Surrogate-model predictions

formula & theory & remark & result \\
\hline
orthorhombic Ni$_{3}$B (011) deposited on tetragonal Sr$_{3}$Ti$_{2}$O$_{7}$ (001) & ML-predicted r2SCAN+rVV10 & this method failed a lab check: work of separation & separation work 1.75 J/m² \\
cubic Co$_{2}$MnGa (110) deposited on tetragonal Bi$_{2}$O$_{2}$Te (103) & ML-predicted r2SCAN+rVV10 & this method failed a lab check: work of separation & separation work 1.61 J/m² \\
cubic Nb (110) deposited on tetragonal MnIr (112) & ML-predicted r2SCAN+rVV10 & - & separation work 4.57 J/m² \\
Al (001) on Zr-terminated orthorhombic perovskite-structured SrZrO$_{3}$ (010) & ML-predicted r2SCAN+rVV10 & this method failed a lab check: a work of adhesion's change between two substrates & ideal work of separation (W$_{sep}$) 1.21 J/m² \\
Im-3m Li(111) on Fm-3m Li2Se(111) & ML-predicted r2SCAN+rVV10 & this method failed a lab check: work of separation & separation work 0.54 J/m² \\
Cmcm TaB(010) on P6/mmm HfB2(0001) & ML-predicted r2SCAN+rVV10 & - & separation work 5.89 J/m² \\
hexagonal Ru (0001) deposited on tetragonal CuGaS$_{2}$ (110) & ML-predicted r2SCAN+rVV10 & this method failed a lab check: work of separation & separation work 2.28 J/m² \\
P63/mmc Ti3SiC2(0001) on P-6m2 MoP(10-10) & ML-predicted r2SCAN+rVV10 & - & separation work 4.61 J/m² \\
Fd-3m MgRh2O4(100) on C2/m BiSe2(100) & ML-predicted r2SCAN+rVV10 & - & separation work 1.45 J/m² \\
cubic Na (110) deposited on cubic Al (100) & ML-predicted r2SCAN+rVV10 & - & separation work 1.07 J/m² \\
cubic TiIr$_{3}$ (110) deposited on orthorhombic La$_{2}$TiO$_{5}$ (001) & ML-predicted r2SCAN+rVV10 & this method failed a lab check: work of separation & separation work 2.3 J/m² \\
cubic HfRu (110) deposited on trigonal CaI$_{2}$ (0001) & ML-predicted r2SCAN+rVV10 & this method failed a lab check: work of separation & separation work 0.22 J/m² \\
cubic Pd (100) deposited on tetragonal Hf$_{3}$Si$_{2}$ (111) & ML-predicted r2SCAN+rVV10 & - & separation work 4.95 J/m² \\
P42/nmc ZrO2(100) on P-3m1 Ge2As2Te5(0001) & ML-predicted r2SCAN+rVV10 & - & separation work 0.48 J/m² \\
cubic RuAl (110) deposited on hexagonal NbB$_{2}$ (10$\bar{1}$1) & ML-predicted r2SCAN+rVV10 & - & separation work 4.28 J/m² \\
cubic GaSb (110) deposited on cubic ScPdSb (110) & ML-predicted r2SCAN+rVV10 & - & separation work 1.88 J/m² \\